Machine-learning estimates, not calculations

Formula	Symmetry	System	Functional	Result
monoclinic InGaZnO$_4$ (IGZO)	P2/m	gallium–iron complex (Ga$_{\mathrm{i}}$–Fe$_{\mathrm{i}}$), alloy with ordered site occupancy	ML-HSE06	complex binding energy for Fe$_{\mathrm{i}}^{2+}$ + Ga$_{\mathrm{i}}^{3+}$ -> (Fe$_{\mathrm{i}}$-Ga$_{\mathrm{i}}$)$^{5+}$ (positive = bound) -1.42 eV
zinc-blende GaAs	F-43m	C on As's site next to Fe on Ga's site	ML-estimated HSE06	complex binding energy for C$_{\mathrm{As}}^{1-}$ + Fe$_{\mathrm{Ga}}^{1-}$ -> (C$_{\mathrm{As}}$-Fe$_{\mathrm{Ga}}$)$^{2-}$ (positive = bound) -0.43 eV